Estimates from a network trained on simulations for possibly hypothetical materials

ML-r2SCAN+rVV10 with HSE06 band edges predicts that the wurtz-stannite Cu2ZnSiS4(010)/cubic Si(111) heterojunction has a valence offset (film less substrate) of -0.97 eV.

ML-HSE06 predicts that La2S2Se in P-3m1, No. 164 has an electronic permittivity of 6.09.

ML-r2SCAN, quasi-harmonic to first order gives Fe2RhTi2 in P-42m, No. 111 a mean linear thermal expansion at 300 K by r2SCAN of 8.9 10⁻⁶/K.

ML-HSE06 predicts that Ga3In3Ni6O18PbZr in R3m, No. 160 has a predicted band gap of 2.54 eV.